# A fitted model's guesses

Task: estimate the ML-r2SCAN+rVV10 result for zinc-blende AlSb(110) covered by monoclinic Te2O5(001).
Answer: shortest film–substrate distance 1.69 angstrom

Q: What does ML-r2SCAN+rVV10 give for rhombohedral InGaZnO4(11-20) covered by trigonal Sm2O2S(0001)?
A: The shortest film–substrate distance is 1.94 angstrom.

Task: estimate the ML-r2SCAN+rVV10 result for R-3c Ti2O3(01-12) on C2/m Sc2Si2O7(110).
Answer: shortest film–substrate distance 1.98 angstrom

Q: What does ML-r2SCAN+rVV10 give for I4/mmm TiAl3(001) on P42/mnm MnO2(100)?
A: The shortest film–substrate distance is 1.80 angstrom.

Task: estimate the ML-r2SCAN+rVV10 result for cubic RbCl(100) covered by cubic LaCd(110).
Answer: shortest film–substrate distance 3.07 angstrom

Q: What does ML-r2SCAN+rVV10 give for trigonal Se(10-10) covered by trigonal La2O3(0001)?
A: The shortest film–substrate distance is 2.41 angstrom.

Task: estimate the ML-r2SCAN+rVV10 result for cubic BAs(110) covered by corundum-type Mg4Nb2O9(0001).
Answer: shortest film–substrate distance 2.80 angstrom

Task: estimate the ML-r2SCAN+rVV10 result for cubic RuAl(110) covered by cubic Ta3Al2C(100).
Answer: shortest film–substrate distance 2.01 angstrom